Rough figures, taken from calculations and perturbed at random

silicon, first-neighbour pair formed by B at a site normally held by Si and the Si_i defect by approximate HSE06 → thermodynamic +1/-1 level above the valence band 0.69 eV